{"formula": "Ga1 Se1 Te1", "sg": "C2/m, monoclinic", "case": "(20-1) face", "xc": "ML-r²SCAN+rVV10", "E_vac − E_VBM [eV]": 5.1}
{"formula": "Cd3Pt(H2AsO3)8·4H2O", "sg": "P1", "xc": "ML-r²SCAN+rVV10", "B_0 [GPa]": 32}
{"formula": "Al4 Co3 Ru1", "sg": "P4/mmm, tetragonal", "xc": "ML-r2SCAN meta-GGA", "estimated band gap E_g [eV]": 0.0}
{"formula": "Ti4Cu3Ga2", "sg": "C2/m", "xc": "ML-r2SCAN meta-GGA", "E_form [eV per atom]": -0.3}
{"formula": "SrIr3GaAl2", "sg": "P4/nmm", "case": "(001) surface", "xc": "ML-r²SCAN+rVV10", "work function Φ [eV]": 2.5}
{"formula": "Hg3AsSe4I homobilayer", "xc": "ML-r²SCAN+rVV10", "remark": "this method failed a lab check", "work of separation W_sep [J m-2]": 0.31}
{"formula": "amorphous SiO2/HfO2 interface modified by an oxide layer of 75 at.% Ga and 25 at.% Ce on a cation basis", "xc": "ML-r2SCAN meta-GGA", "remark": "a learned potential made the glass; this method failed a lab check; the HfO2 is largely crystalline", "threshold voltage shift ΔV_th [V]": -0.11}
{"formula": "Cu5InGe", "sg": "P4/mmm", "case": "(101) surface", "xc": "ML-r2SCAN meta-GGA", "γ_surf [J m-2]": 1.1}
{"formula": "single-layer WSSe (Se side down)/Nb2CS2", "xc": "ML-r²SCAN+rVV10 with HSE06 band edges", "remark": "this method failed a lab check", "Schottky barrier to the conduction band [eV]": 2.0}
{"formula": "Al0.1875Ga0.8125As/In0.5625Ga0.4375P heterojunction on a (001) InP substrate", "xc": "ML-HSE06 + SOC", "remark": "this method failed a lab check", "VBO (Al0.1875Ga0.8125As − In0.5625Ga0.4375P) [eV]": 0.3}
{"formula": "LiSc2CuN2", "sg": "P42/mnm", "xc": "ML-r2SCAN meta-GGA", "E_form [eV per atom]": -1.3}
{"formula": "Mo", "case": "dilute Sr dopant", "xc": "ML-r2SCAN meta-GGA", "solution energy relative to the elemental solute [eV]": 4.8}